# Machine-learning estimates for known or invented materials (not calculations)

## MgCl2 in P-3m1, (01-14) surface, from the bulk band edges
ML-HSE06 results
ionization energy: 9.0 eV